Within ML-r2SCAN, Sc6PdAg5 (space group Cmmm, No. 65) is found to have a rigidity modulus of 34.0 GPa.
Within ML-r2SCAN, ZrHfTaN3 (space group P-6m2, No. 187) is found to have a rigidity modulus of 188 GPa.